A fitted model's guesses.

formula  theory  electron Schottky barrier [eV]
Pd(111)/MgWO₄(010) interface  ML-r²SCAN+rVV10 with HSE06 band edges  1.37
Ga(010) on KTaO3(110) (cubic perovskite structure)  ML-r²SCAN+rVV10 with HSE06 band edges  -0.42
Pb(111)/quartz-type SiO₂(0001) interface  ML-r²SCAN+rVV10 with HSE06 band edges  1.85
Sn(100)/CaMoO₄(001) interface  ML-r²SCAN+rVV10 with HSE06 band edges  0.61
Pt(001)/LaGaO₃(010) interface  ML-r²SCAN+rVV10 with HSE06 band edges  3.30
AgMg(110)/Mg-terminated KMgF₃(001) interface  ML-r²SCAN+rVV10 with HSE06 band edges  3.17
TiN(001)/ThO₂(110) interface  ML-r²SCAN+rVV10 with HSE06 band edges  2.13
Pt₃Sn(111)/YVO₄(100) interface  ML-r²SCAN+rVV10 with HSE06 band edges  0.66
Pd(111)/Ta₂O₅(111) interface  ML-r²SCAN+rVV10 with HSE06 band edges  1.67
Ru(0001)/Si₂N₂O(010) interface  ML-r²SCAN+rVV10 with HSE06 band edges  4.25
Ti(0001) on BaO(001) (rock salt structure)  ML-r²SCAN+rVV10 with HSE06 band edges  -0.13
Ru(0001)/CaTiO₃(100) interface  ML-r²SCAN+rVV10 with HSE06 band edges  0.27